Output of a DFT surrogate for possibly hypothetical materials:

Calculations on Ag2Cr2SbS6 (space group #12) with ML-HSE06 yield an optical permittivity ε_opt of 7.3. With ML-r2SCAN+U and HSE06, we obtain for CuMnSbO6 (space group P42nm) an optical permittivity ε_opt of 7.5.